Learned estimates of DFT results for known or invented materials (not calculations)

| Crystal | Symmetry | System | Functional | Remark | Result |
|---|---|---|---|---|---|
| cubic PtNi3 | Pm-3m, No. 221 | - | ML-PBEsol + spin-orbit coupling | - | bulk resistivity at room temperature 4.09 uOhm cm |
| monoclinic K2PaS3 | C2/m, No. 12 | missing potassium atom, optimal growth conditions for forming the defect | ML-r2SCAN+rVV10 with HSE06 band edges | further charges may be stable | formation energy with the Fermi level at midgap 0.14 eV |